These calculated values have been blurred a little, so none is exact

- 4H-SiC (P63mc), B on Si's site next to P on Si's site: approximate HSE06 hybrid DFT binding energy for (B_Si–P_Si)^× formed from B_Si′ + P_Si^• (isolated defects minus complex) 0.04 eV
- HfZrO4 (Pc), Al on Hf's site next to Mg on Hf's site, an ordered alloy: approximate HSE06 hybrid DFT (remark: the host may rearrange around Al_Hf–Mg_Hf(0); the host may rearrange around Al_Hf–Mg_Hf(-1)) charge-state transition level (0/-) referenced to the VBM 0.8 eV